Approximate values from a learned model (not first-principles results):

amorphous Co55Fe28Nb17 was studied in ML-r2SCAN meta-GGA (remark: a learned potential made the glass; the modulus is about 15% above a fully relaxed glass's), where its Young's modulus equals 156 GPa.
non-crystalline germanium-phosphorus-tellurium (44 at.% Ge, 11 at.% P and 45 at.% Te) was studied in ML-r²SCAN+rVV10 (remark: a learned potential made the glass), where its Young's modulus equals 31 GPa.
non-crystalline bismuth-antimony-sulfur (10 at.% Bi, 44 at.% Sb and 46 at.% S) was studied in ML-r²SCAN+rVV10 (remark: a learned potential made the glass), where its Young's modulus equals 24 GPa.
non-crystalline Y-In-Si-O (cation ratio Y:In:Si = 56:35:9) was studied in ML-r²SCAN+rVV10 (remark: a learned potential made the glass), where its Young's modulus equals 106 GPa.
amorphous Ga42Zn42W16 oxide was studied in ML-r²SCAN+rVV10 (remark: a learned potential made the glass), where its Young's modulus equals 77 GPa.
amorphous Al36Se33Zn24Nb7 oxide was studied in ML-r²SCAN+rVV10 (remark: a learned potential made the glass), where its Young's modulus equals 74 GPa.
Within ML-r²SCAN+rVV10, non-crystalline Hf-Sr-Nb-O (cation ratio Hf:Sr:Nb = 43:39:18) (remark: a learned potential made the glass) is found to have a Young's modulus of 85 GPa.
Within ML-r²SCAN+rVV10, non-crystalline In-Sr-Ge-O (cation ratio In:Sr:Ge = 54:33:13) (remark: a learned potential made the glass) is found to have a Young's modulus of 76 GPa.
amorphous Si74N26 oxide was studied in ML-r²SCAN+rVV10 (remark: a learned potential made the glass), where its Young's modulus equals 68 GPa.
Within ML-r²SCAN+rVV10, non-crystalline Al-B-Ti-O (cation ratio Al:B:Ti = 73:22:5) (remark: a learned potential made the glass) is found to have a Young's modulus of 135 GPa.
Within ML-r²SCAN+rVV10, non-crystalline silicon-antimony-selenium (16 at.% Si, 6 at.% Sb and 78 at.% Se) (remark: a learned potential made the glass) is found to have a Young's modulus of 13 GPa.
non-crystalline (Ti0.91Hf0.09)O2 was studied in ML-r²SCAN+rVV10 (remark: a learned potential made the glass), where its Young's modulus equals 127 GPa.
non-crystalline Si35.5Ba3.9O32.1N28.5 was studied in ML-r²SCAN+rVV10 (remark: a learned potential made the glass), where its Young's modulus equals 123 GPa.
Within ML-r²SCAN+rVV10, non-crystalline (Zr0.78Ti0.22)O2 (remark: a learned potential made the glass) is found to have a Young's modulus of 138 GPa.
amorphous Zr65Mo23H12 at 1.816 g/cm³ was studied in ML-r²SCAN+rVV10 (remark: a learned potential made the glass), where its Young's modulus equals 75 GPa.
non-crystalline In-Zn-W-O (cation ratio In:Zn:W = 39:37:24) was studied in ML-r²SCAN+rVV10 (remark: a learned potential made the glass), where its Young's modulus equals 80 GPa.
non-crystalline gallium-tellurium-sulfur (27 at.% Ga, 49 at.% Te and 24 at.% S) was studied in ML-r²SCAN+rVV10 (remark: a learned potential made the glass), where its Young's modulus equals 26 GPa.
glassy Sr0.7Mg0.3O0.4N0.4 was studied in ML-r²SCAN+rVV10 (remark: a learned potential made the glass), where its Young's modulus equals 52 GPa.
Within ML-r²SCAN+rVV10, non-crystalline Si-W-Hf-O (cation ratio Si:W:Hf = 58:32:10) (remark: a learned potential made the glass) is found to have a Young's modulus of 49 GPa.
amorphous P52Sc18La15Ti15 oxynitride with 50% N was studied in ML-r²SCAN+rVV10 (remark: a learned potential made the glass), where its Young's modulus equals 112 GPa.
non-crystalline Ga-Ta-Hf-O (cation ratio Ga:Ta:Hf = 39:34:27) was studied in ML-r²SCAN+rVV10 (remark: a learned potential made the glass), where its Young's modulus equals 108 GPa.
non-crystalline Si-Pb-O (cation ratio Si:Pb = 73:27) was studied in ML-r²SCAN+rVV10 (remark: a learned potential made the glass), where its Young's modulus equals 48 GPa.
Within ML-r²SCAN+rVV10, amorphous Hf47Al30Sc15Y8 oxide (remark: a learned potential made the glass) is found to have a Young's modulus of 146 GPa.
Within ML-r²SCAN+rVV10, amorphous Ti64Y36 oxynitride with 40% N (remark: a learned potential made the glass) is found to have a Young's modulus of 135 GPa.